# Surrogate-model predictions for known or invented materials

Q: What does ML-r2SCAN+rVV10 with HSE06 band edges give for interstitial H in KI3 (Pnma) (remark: further charges may be stable)?
A: The E(+/0) - E_VBM is 1.09 eV.

Task: estimate the ML-DD-RSH-CAM result for an aluminum-for-beryllium substitution in HgBeTe₂ (I4̄2d) (remark: further charges may be stable).
Answer: E(+/0) - E_VBM 2.05 eV

Q: What does ML-r2SCAN+rVV10 with HSE06 band edges give for S on Cd's site in Cd2TeS (P-4m2) (remark: further charges may be stable)?
A: The E(+/0) - E_VBM is 0.21 eV.

Task: estimate the ML-r2SCAN with HSE06 band edges result for Al on Si's site in CdSiAsP (Cc) (remark: further charges may be stable).
Answer: E(+/0) - E_VBM 0.01 eV

Q: What does ML-HSE give for an antimony-for-titanium substitution in SrTiO₃ (I4/mcm) (remark: further charges may be stable)?
A: The E(+/0) - E_VBM is 3.47 eV.

Q: What does ML-r2SCAN+rVV10 with HSE06 band edges give for an antimony-for-arsenic substitution in AsF₅ (I4/m) (remark: further charges may be stable)?
A: The E(+/0) - E_VBM is 1.64 eV.

Task: estimate the ML-HSE result for a missing oxygen atom in Ca₂Ru₂O₇ (Ima2) (remark: further charges may be stable).
Answer: E(+/0) - E_VBM 1.59 eV

Task: estimate the ML-HSE result for a polonium interstitial in Zr₂N₂Po (P4₂/nmc) (remark: further charges may be stable).
Answer: E(+/0) - E_VBM 0.55 eV